# ML estimates for materials that may not exist

## TbMn3CoBi2O11 (space group P21/c)
ML-r2SCAN+U results
gap to the next-higher conduction band in the same spin channel: 0.10 eV